Neural-network predictions (not calculations)

Compound, Space group, Theory, Electron band mass [mₑ]
TiGe2N4, P-1, ML-r²SCAN+rVV10, 0.90
LiYS2, "P21/c, no. 14", ML-r2SCAN, 0.67
Bi2Na3K2Cs, "R-3m, no. 166", ML-r²SCAN+rVV10, 0.099
K3Sr2SbO6, P2221, ML-r2SCAN, 0.45
ZnCdRbBr5, "C2/c, no. 15", ML-r²SCAN+rVV10, 0.37
AlNbO4, C2/m, ML-r2SCAN, 1.75
CdCl2, C2, ML-r²SCAN+rVV10, 0.38
ZnYGdS2I4, "P1, no. 1", ML-r²SCAN+rVV10, 6.8
YLiNaCl5, "C2/c, no. 15", ML-r²SCAN+rVV10, 1.92
Sn15H10O2, "P-1, no. 2", ML-r²SCAN+rVV10, 0.40
ScBiTeO6, "P-31c, no. 163", ML-r²SCAN+rVV10, 0.58
C16H28CoN2O8, "P21/m, no. 11", ML-r²SCAN+rVV10, 25.7